Machine-learning estimates, not calculations

According to estimated r2SCAN meta-GGA, Zr migration by the interstitial mechanism in Sc2O3 in Ia-3 (bixbyite, charge +4) has a migration barrier of 2.37 eV.
At the surrogate HSE06 hybrid DFT level, Ge diffusing interstitially in monoclinic zirconia in P21/c, #14 (+2 charge state) shows a migration barrier of 2.89 eV.
According to ML-r2SCAN meta-GGA, vacancy-mediated Ge diffusion on the Ti sublattice in rock-salt titanium carbide in Fm-3m, #225 has a migration barrier of 4.83 eV.
At the ML-estimated r2SCAN meta-GGA level, vacancy-mediated Mg diffusion on the Si sublattice in orthorhombic nickel monosilicide in Pnma, #62 shows a migration barrier of 1.95 eV.
At the surrogate r2SCAN meta-GGA level, vacancy-mediated Cd diffusion on the Ga sublattice in wurtzite gallium nitride in P63mc, #186 (-4 charge state) shows a migration barrier of 2.19 eV.
According to ML-r2SCAN meta-GGA, W diffusing interstitially in cuprite cuprous oxide in Pn-3m, #224 (+2 charge state) has a migration barrier of 0.99 eV.
According to estimated r2SCAN meta-GGA, vacancy-mediated F diffusion on the Si sublattice in 4H-silicon carbide in P63mc, #186 (+1 charge state) has a migration barrier of 6.69 eV.
At the surrogate r2SCAN meta-GGA level, Se migration by the vacancy mechanism in Ru in P63/mmc (hcp, on Ru's site, paired with a vacancy of Ru) shows a migration barrier of 2.02 eV.
According to ML-estimated r2SCAN meta-GGA, vacancy-mediated Ga diffusion on the As sublattice in zinc-blende aluminum arsenide in F-43m, #216 (-1 charge state) has a migration barrier of 2.58 eV.
According to ML-predicted HSE06 hybrid DFT, W diffusing interstitially in θ-alumina in C2/m, #12 (+3 charge state) has a migration barrier of 1.65 eV.
At the estimated r2SCAN meta-GGA level, W diffusing interstitially in rhombohedral lithium tantalate in R3c, #161 (+2 charge state) shows a migration barrier of 2.16 eV.
According to surrogate r2SCAN meta-GGA, Au diffusing interstitially in diamond-cubic silicon in Fd-3m, #227 (neutral) has a migration barrier of 0.4 eV.